Rough figures, taken from calculations and perturbed at random

approximate HSE06 gives In on Hf's site in HfO2 [Pca21] (remark: the host may rearrange around In_Hf(+1)) a ε(+1/0) referenced to the valence band edge of -0.02 eV.
approximate HSE06 gives one Al atom in place of a host Ti atom with one N atom in place of a host O atom as its nearest neighbour in anatase TiO2 a +4/+1 thermodynamic level (from VBM) of 2.18 eV.
approximate HSE06 gives Si substituting for As next to a H atom at an interstitial site in zinc-blende BAs a binding energy (attraction positive) for Si_As(-1) + H_i(+1) → Si_As–H_i(0) of 2.14 eV.
approximate HSE06 predicts that a vacancy on the S sublattice and N at a site normally held by S on neighbouring sites in 2H-MoS2 has a transition level for 0/-1 relative to the VBM of 0.6 eV.
approximate r2SCAN gives the 0 state of Sb substituting Si and migrating via a Si vacancy in SiC [F-43m] (3C, unpaired electrons: 1) a migration barrier (in all three dimensions) of 4.61 eV.
approximate HSE06 gives the 1NN complex of one B atom in place of a host Ge atom with one Sn atom in place of a host Ge atom in SiGe, ordered as zinc blende (the real alloy is random) (remark: B_Ge–Sn_Ge(-1) can rearrange into a lower defect; Sn_Ge(0) can rearrange into a lower defect) an energy released by the reaction B_Ge(-1) + Sn_Ge(0) → B_Ge–Sn_Ge(-1) of -0.21 eV.
approximate HSE06 predicts that a complex of F substituting for O and a missing O atom in rutile GeO2 (remark: at or just beyond a band edge in HSE06) has an energy of the 0/-1 transition below the conduction band bottom of -0.54 eV.
approximate HSE06 predicts that Mg occupying one Ga site and a single C atom replacing N on neighbouring sites in α-GaN (remark: the host may rearrange around C_N(+3)) has a binding energy (positive if they attract) (C_N(+3) + Mg_Ga(0) + h⁺ → C_N–Mg_Ga(+4)) of 3.55 eV.
approximate HSE06 predicts that one Si atom in place of a host Al atom in the first coordination shell of the Al vacancy in theta-Al2O3 (remark: the host may rearrange around Si_Al–v_Al(+1)) has an energy gain upon Si_Al(+1) + v_Al(0) → Si_Al–v_Al(+1) of -0.11 eV.
approximate HSE06 predicts that interstitial vanadium diffusion in AlN (q = +2, unpaired electrons: 3) (remark: r2SCAN's barrier changed by +0.47 eV from the smaller supercell to the larger, so it may not be converged in the cell's size) has a migration barrier in the (0 0 1) plane of 2.75 eV.
approximate HSE06 predicts that C on the O sublattice next to the Zn_Ga substitutional defect in β-Ga2O3 has a transition level below conduction band (-1/-2) of -0.74 eV.
approximate HSE06 gives a complex of substitutional gallium on the arsenic sublattice and nitrogen replacing an arsenic atom in zinc-blende GaAs (remark: at or just beyond a band edge in HSE06) a ε(+2/+1) above the valence band maximum of -0.21 eV.
approximate HSE06 gives Al substituting for Ge paired with S substituting for Ge in germanium a binding energy of the neutral pair of 1.07 eV.
approximate HSE06 predicts that a V_O vacancy beside a fluorine atom occupying an oxygen site in monoclinic ZrO2 (remark: at or just beyond a band edge in HSE06) has a transition level below conduction band (-1/-2) of -0.02 eV.
approximate HSE06 predicts that Al on the Zr site next to an Y atom occupying a Hf site in HfZrO4 [Pc] (an ordered alloy) has a (0/-2) level measured from the valence band maximum of 1.8 eV.
approximate HSE06 predicts that the -2 state of Sn on the B site paired with a B vacancy in BN (zinc-blende) has a long-range migration barrier (in all three dimensions) of 4.09 eV.
approximate HSE06 gives the O monovacancy next to an empty O lattice site in hafnon, HfSiO4 a thermodynamic charge transition level (0/-2) from the valence band of 6.13 eV.
approximate r2SCAN predicts that Ta-site Sn with an adjacent Ta vacancy in Ta [Im-3m] (bcc) has a kinetic barrier to long-range diffusion (in all three dimensions) of 0.91 eV.
approximate r2SCAN predicts that interstitially diffusing He in Ti [P63/mmc] (hcp) has a hopping barrier for long-range diffusion (in all three dimensions) of 0.31 eV.
approximate r2SCAN predicts that Ag migration by the interstitial mechanism in Y3Al5O12 [Ia-3d] (garnet, charge +1) has an energy barrier for diffusion (excluding formation) (in all three dimensions) of 0.28 eV.
approximate HSE06 predicts that a vacant Si site next to the Sb_Si substitutional defect in diamond cubic Si [Fd-3m] (remark: the host may rearrange around v_Si(-2)) has a complex binding energy, Sb_Si(+1) + v_Si(-2) + e⁻ → Sb_Si–v_Si(-2) of 1.56 eV.
approximate HSE06 gives a complex of a vacant F site and a missing F atom in CaF2 [Fm-3m] a binding energy for E_F pinned at the host's own trapped hole's level of -0.54 eV.
approximate DFT-HSE06 predicts that vanadium interstitial migration in GaP (q=0, unpaired electrons: 5) has an energy barrier for three-dimensional migration of 0.45 eV.
approximate HSE06 predicts that the V_N-V_Si pair in β-Si3N4 (remark: v_Si can rearrange into a lower defect) has a binding energy (positive if they attract) (v_N(+2) + v_Si(0) → v_N–v_Si(+2)) of 3.53 eV.
approximate HSE06 gives a complex of a N_O substitution and Sr at a La site in hexagonal La2O3 (remark: N_O–Sr_La(+6) may not be converged; the host may rearrange around N_O–Sr_La(+4); N_O–Sr_La(+4) may not be converged) a transition level above valence band (+6/+4) of 0.88 eV.
approximate HSE06 gives the first-neighbour pair formed by the N-on-O substitution and Ga occupying one Zn site in wurtzite ZnO a transition level above valence band (+1/0) of 0.27 eV.
approximate HSE06 gives a nearest-neighbor pair of a vacancy on the Mg site and a Ti_Mg substitution in periclase (MgO) a transition level above valence band (+2/+1) of 0.54 eV.
approximate HSE06 predicts that Cl_int in the +1 charge state in zinc-blende InP has an activation energy for migration (in all three dimensions) of 1.27 eV.
approximate HSE06 gives a nearest-neighbor pair of a V_Sr vacancy and niobium substituting for titanium in antiferrodistortive SrTiO3 (remark: sensitive to the host's soft mode; the perfect host can distort, which the reference lacks; the host may rearrange around v_Sr(0)) a E_B (neutral) of 2.76 eV.
approximate HSE06 gives a single Si atom replacing Ga directly beside the Zn-on-Ga substitution in crystalline InGaZnO4, with Ga and Zn ordered in rows a complex binding energy, Si_Ga(+1) + Zn_Ga(-1) → Si_Ga–Zn_Ga(0) of 0.19 eV.
approximate HSE06 predicts that Cl on Se's site next to interstitial H in 2H-WSe2 [P63/mmc] has a transition level above valence band (+1/0) of 1.08 eV.
approximate r2SCAN predicts that Ni on interstitial sites in charge state +1 in Cu2O (cuprite, unpaired electrons: 1) has an energy barrier for diffusion (excluding formation) (in all three dimensions) of 0.53 eV.